Surrogate-model predictions

## β-Ga2O3 (C2/m, No. 12), substitutional Zr on the Ga site neighboring a C interstitial defect (Zr_Ga–C_i)
estimated HSE06 results
remark: shallow levels aren't counted
transition level below conduction band (+2/+1): 1.45 eV

## 4H-SiC (P63mc, No. 186), substitutional N on the C site neighboring substitutional Pt on the C site (NC–PtC)
ML-HSE06 results
remark: shallow levels aren't counted
transition level below conduction band (+3/+2): 2.84 eV

## CaF2 (Fm-3m, No. 225), substitutional P on the F site neighboring substitutional Zn on the Ca site (PF–ZnCa)
ML-estimated HSE06 results
remark: shallow levels aren't counted
transition level below conduction band (+1/0): 5.43 eV

## monoclinic HfO2 (P21/c, No. 14), substitutional Fe on the Hf site neighboring a F interstitial defect (Fe_Hf–F_i)
ML-HSE06 results
remark: shallow levels aren't counted
transition level below conduction band (-1/-2): 3.76 eV

## Si, substitutional Ag atom neighboring a Cr interstitial defect (Ag_Si–Cr_i)
ML-estimated HSE06 results
remark: shallow levels aren't counted
transition level below conduction band (0/-1): 0.25 eV

## hexagonal La2O3 (P-3m1, No. 164), substitutional Ta on the La site neighboring a vanadium interstitial defect
surrogate HSE06 results
remark: shallow levels aren't counted
transition level below conduction band (+2/+1): 1.27 eV

## monoclinic ZrO2 (P21/c), Ta on Zr's site next to Zn on Zr's site
ML-estimated HSE06 results
remark: shallow levels aren't counted
transition level below conduction band (0/-1): 4.18 eV

## theta-Al2O3 (C2/m, No. 12), substitutional Y on the Al site neighboring a F interstitial defect (Y_Al–F_i)
ML-HSE06 results
remark: shallow levels aren't counted
transition level below conduction band (+1/0): 5.98 eV

## beta-Si3N4 (P63/m), Cd on Si's site next to O on N's site
ML-HSE06 results
remark: shallow levels aren't counted
transition level below conduction band (+1/0): 5.64 eV

## C (Fd-3m), In on C's site next to interstitial Ni
ML-estimated HSE06 results
remark: shallow levels aren't counted
transition level below conduction band (0/-1): 1.79 eV

## rhombohedral perovskite LaAlO3, substitutional Cl on the O site neighboring substitutional Si on the La site (ClO–SiLa)
ML-estimated HSE06 results
remark: shallow levels aren't counted
transition level below conduction band (+4/+2): 5.26 eV

## h-BN, substitutional In on the B site neighboring a N antisite on the B site (InB–NB)
ML-predicted HSE06 results
remark: shallow levels aren't counted
transition level below conduction band (-1/-2): 0.57 eV

## ZnSe, substitutional N on the Se site neighboring a Co interstitial defect (N_Se–Co_i)
surrogate HSE06 results
remark: shallow levels aren't counted
transition level below conduction band (+1/0): 1.53 eV

## Si2N2O (Cmc21, No. 36), substitutional Ga on the O site neighboring an O antisite on the N site (GaO–ON)
ML-estimated HSE06 results
remark: shallow levels aren't counted
transition level below conduction band (+1/0): 4.4 eV

## rutile SnO2 (P42/mnm), Ca on Sn's site next to Ni on Sn's site
ML-predicted HSE06 results
remark: shallow levels aren't counted
transition level below conduction band (0/-1): 1.79 eV

## cubic Y2O3 (Ia-3), S on O's site next to interstitial Mn
ML-predicted HSE06 results
remark: shallow levels aren't counted
transition level below conduction band (+3/+2): 3.89 eV

## tetragonal SrTiO3, substitutional C on the O site neighboring substitutional Re on the Ti site (CO–ReTi)
ML-HSE06 results
remark: shallow levels aren't counted
transition level below conduction band (+5/+1): 0.95 eV

## MgO, substitutional Y on the Mg site neighboring a vacant O site (YMg–VO)
surrogate HSE06 results
remark: shallow levels aren't counted
transition level below conduction band (+3/+2): 4.63 eV

## alpha-BeO, substitutional Si on the Be site neighboring a Cu interstitial defect (Si_Be–Cu_i)
estimated HSE06 results
remark: shallow levels aren't counted
transition level below conduction band (0/-1): 2.4 eV